Surrogate-model predictions

surrogate r2SCAN+rVV10 run on strontium metatantalate (100) on calcium hydride bromide (001) finished: ideal work of separation (W_sep) = 0.3 J/m²
surrogate r2SCAN+rVV10 run on CuAu (101) on a molybdenum disilicide-structured molybdenum disilicide (101) substrate (remark: this method has passed no lab check, and failed one on pairs that react) finished: separation work = 2.9 J/m²
surrogate r2SCAN+rVV10 run on tin dioxide (101) on lithium cyanamide (101) finished: ideal work of separation (W_sep) = 1.1 J/m²
surrogate r2SCAN+rVV10 run on YAg (110) on LaPd3 (110) finished: ideal work of separation (W_sep) = 3.3 J/m²
surrogate r2SCAN+rVV10 run on Fddd TiSi2(111) on Cmcm Y3Ge4(001) finished: ideal work of separation (W_sep) = 2 J/m²
surrogate r2SCAN+rVV10 run on calcium orthostannate (010) on CaCd2Sb2 (10-11) finished: ideal work of separation (W_sep) = 0.9 J/m²
surrogate r2SCAN+rVV10 run on cubic tantalum nitride (100) on Ti2GaC (0001) finished: ideal work of separation (W_sep) = 4.2 J/m²
surrogate r2SCAN+rVV10 run on P63mc CdS(10-10) on Fm-3m NaBr(100) finished: ideal work of separation (W_sep) = 0.3 J/m²
surrogate r2SCAN+rVV10 run on Pm-3m ZrRu(100) on P42/mnm Bi2MgO6(100) (remark: this method failed a lab check: work of separation) finished: ideal work of separation (W_sep) = 7 J/m²
surrogate r2SCAN+rVV10 run on P-421c Pd4S(100) on P63mc MoN(10-11) finished: ideal work of separation (W_sep) = 3.1 J/m²
surrogate r2SCAN+rVV10 run on SrAu2O4 (100) on gadolinium vanadate (110) finished: ideal work of separation (W_sep) = 2 J/m²
surrogate r2SCAN+rVV10 run on ditantalum nitride (11-2-1) on cubic germanium telluride (110) (remark: this method failed a lab check: work of separation) finished: ideal work of separation (W_sep) = 1.9 J/m²
surrogate r2SCAN+rVV10 run on YCu5 (10-10) on diplatinum silicide (101) finished: ideal work of separation (W_sep) = 3.3 J/m²
surrogate r2SCAN+rVV10 run on Pca21 ZrO2(100) on F-43m LiZnN(110) finished: ideal work of separation (W_sep) = 1.3 J/m²
surrogate r2SCAN+rVV10 run on La(001) on Pb-ended PbTiO3(100) (tetragonal perovskite structure) (remark: this method failed a lab check: a work of adhesion's change between two substrates) finished: separation work = 1.6 J/m²
surrogate r2SCAN+rVV10 run on Zr5Si3 (10-10) on orthorhombic perovskite barium titanate (010) (remark: this method failed a lab check: work of separation) finished: ideal work of separation (W_sep) = 2.4 J/m²
surrogate r2SCAN+rVV10 run on Pd(001) on MgF2(100) (rutile structure) (remark: this method failed a lab check: a work of adhesion's change between two substrates) finished: separation work = 0.4 J/m²
surrogate r2SCAN+rVV10 run on Bi3Se4 (0001) on CuPN2 (110) (remark: this method failed a lab check: work of separation) finished: ideal work of separation (W_sep) = 0.5 J/m²